Machine-learning estimates, not calculations

formula; method; remark; interfacial work of separation [J/m^2]
Ba2HfS4(001) (I4/mmm)/CaSO4(010) (Cmcm) junction; ML-r2SCAN+rVV10; -; 0.63
Im-3m W(100) on I-4 ZnIn2Se4(100); ML-r2SCAN+rVV10; this method failed a lab check: work of separation; 2.19
WC(10-10) (P-6m2)/MnIr(101) (P4/mmm) junction; ML-r2SCAN+rVV10; -; 4.42
CuAl(001) (C2/m)/Ni(111) (Fm-3m) junction; ML-r2SCAN+rVV10; -; 3.82
Ti(0001) on BN(110) (zinc blende structure); ML-r2SCAN+rVV10; this method failed its lab check; 3.65
SrSn(010) (Cmcm)/In(001) (I4/mmm) junction; ML-r2SCAN+rVV10; -; 0.92
TaB(010) (Cmcm)/PbTe(100) (Fm-3m) junction; ML-r2SCAN+rVV10; this method failed a lab check: work of separation; 2.45
TaB2(10-11) (P6/mmm)/KInTe2(110) (I4/mcm) junction; ML-r2SCAN+rVV10; this method failed a lab check: work of separation; 1.06
Pm-3m SrTl(111) on P6422 TaSi2(0001); ML-r2SCAN+rVV10; -; 1.92
P42/mnm IrO2(110) on P-3m1 Sc2C(01-11); ML-r2SCAN+rVV10; -; 5.62
YB2(11-20) (P6/mmm)/CuGaSe2(110) (I-42d) junction; ML-r2SCAN+rVV10; this method failed a lab check: work of separation; 2.05
CuAl2(101) (I4/mcm)/KMgF3(100) (Pm-3m) junction; ML-r2SCAN+rVV10; this method failed a lab check: work of separation; 0.48
Pm-3m ZrRh3(110) on C2/c Ba2ZnO3(001); ML-r2SCAN+rVV10; this method failed a lab check: work of separation; 1.71
Sr2Ru3O10(100) (C2/m)/ZnSnF6(01-12) (R-3) junction; ML-r2SCAN+rVV10; this method failed a lab check: work of separation; 0.5
CaF2(110) (Fm-3m)/SrTiN2(001) (P4/nmm) junction; ML-r2SCAN+rVV10; -; 0.65
Cu3Sn(001) (Pmmn)/Ti3SiC2(0001) (P63/mmc) junction; ML-r2SCAN+rVV10; -; 3.52
NbGe2(10-10) (P6222)/FeP2(010) (Pnnm) junction; ML-r2SCAN+rVV10; this method failed a lab check: work of separation; 2.67
Ba2Nb5O9(001) (P4/mmm)/GaSb(110) (F-43m) junction; ML-r2SCAN+rVV10; this method failed a lab check: work of separation; 0.7
Cmc21 WP2(021) on P-3m1 CaCd2As2(0001); ML-r2SCAN+rVV10; this method failed a lab check: work of separation; 0.89
Pbam Y4C5(010) on Fm-3m Mg2Si(110); ML-r2SCAN+rVV10; this method failed a lab check: work of separation; 1.83
CdP2(100) (Pna21)/BiVO4(010) (Pbcn) junction; ML-r2SCAN+rVV10; -; 0.77
Sr3P2O8(01-12) (R-3m)/Sr2B2O5(101) (P21/c) junction; ML-r2SCAN+rVV10; -; 1.21
RbLaO2(10-14) (R-3m)/KPrS2(10-14) (R-3m) junction; ML-r2SCAN+rVV10; -; 0.58
SrTl(100) (Pm-3m)/Cu3Al(021) (Pmmn) junction; ML-r2SCAN+rVV10; -; 2.05
Be(10-10) (P63/mmc)/SrO(100) (Fm-3m) junction; ML-r2SCAN+rVV10; this method failed a lab check: work of separation; 1.62
Pm-3m FeRh(100) on Fm-3m La(100); ML-r2SCAN+rVV10; -; 3.17
TaB2(10-11) (P6/mmm)/CoGa3(100) (P42/mnm) junction; ML-r2SCAN+rVV10; -; 2.77
ThRh3(100) (Pm-3m)/NaCl(100) (Fm-3m) junction; ML-r2SCAN+rVV10; this method failed a lab check: work of separation; 0.78
Pb(110) (Fm-3m)/BaNiF6(11-20) (R-3m) junction; ML-r2SCAN+rVV10; this method failed a lab check: work of separation; 1.58
PdAs2(111) (Pa-3)/Pt(111) (Fm-3m) junction; ML-r2SCAN+rVV10; -; 3.25
Pd7Se2(001) (P21/c)/B13C2(01-12) (R-3m) junction; ML-r2SCAN+rVV10; -; 3.76
Pmn21 WTe2(001) on Pm-3m Ti3AlC(100); ML-r2SCAN+rVV10; -; 1.04